Neural-network predictions (not calculations)

With ML-r2SCAN+U, we obtain for ScCu₃O₉ (space group R3m, no. 160) an electron effective mass m* of 1.60 m0.
Calculations on SrCr₂ZnO₅ (space group P1, no. 1) with ML-DFT (r2SCAN) yield an electron effective mass m* of 2.08 m0.
Calculations on Hg₇O₃Cl₂ (space group Pbcm, no. 57) with ML-DFT (r2SCAN) yield an electron effective mass m* of 0.49 m0.
With ML-r2SCAN+rVV10, we obtain for Rb₂TaTlHg₂Cl₁₁ (space group P2₁, no. 4) an electron effective mass m* of 2.9 m0.
With ML-DFT (r2SCAN), we obtain for BaBOP (space group P2₁/c, no. 14) an electron effective mass m* of 0.99 m0.
Calculations on Tb₂SiGe₂B₄O₁₅ (space group C2/c, no. 15) with ML-DFT (r2SCAN) yield an electron effective mass m* of 0.69 m0.
With ML-r2SCAN+rVV10, we obtain for BaCaSe₂ (space group P4/mmm, no. 123) an electron effective mass m* of 0.42 m0.
Calculations on Ba₈Pt₃S₅ (space group P4/mmm, no. 123) with ML-DFT (r2SCAN) yield an electron effective mass m* of 0.52 m0.
Calculations on BaCaMn4O6 (space group P-1) with ML-DFT (r2SCAN) yield an electron effective mass m* of 0.50 m0.
Calculations on MnCr2In2CuO8 (space group P-1) with ML-r2SCAN+U yield an electron effective mass m* of 2.8 m0.
Calculations on Cs₄Rb₈SbH₁₁ (space group Amm2, no. 38) with ML-DFT (r2SCAN) yield an electron effective mass m* of 0.66 m0.
With ML-DFT (r2SCAN), we obtain for BaSc₂ZrO₆ (space group C2/m, no. 12) an electron effective mass m* of 1.40 m0.
Calculations on Cs3NpF7 (space group Cm) with ML-DFT (r2SCAN) yield an electron effective mass m* of 31 m0.
Calculations on CsPa₃Ta₅NbO₂₃ (space group P2₁/m, no. 11) with ML-DFT (r2SCAN) yield an electron effective mass m* of 4.2 m0.
With ML-DFT (r2SCAN), we obtain for K4Y2Pb2O9 (space group P-42m) an electron effective mass m* of 0.52 m0.
Calculations on Rb2MoI2Cl4 (space group C2/m) with ML-r2SCAN+U+rVV10 yield an electron effective mass m* of 3.5 m0.